PdRh5 (1 0 1) (P4/mmm) | an ML model of the study of adsorption in HSE06+D4 (starting from r²SCAN's structures) | ΔE_ads(CO) at the HSE06-D4 level -2.4 eV
β-(Al0.625Ga0.375)2O3–β-(Al0.75In0.25)2O3 heterointerface, (010) orientation, at the in-plane lattice constant of β-In0.5Ga1.5O3 | an ML model of a dielectric-dependent hybrid + SOC (remark: this method failed a lab check) | ΔE_v (first layer relative to the second layer) 0.2 eV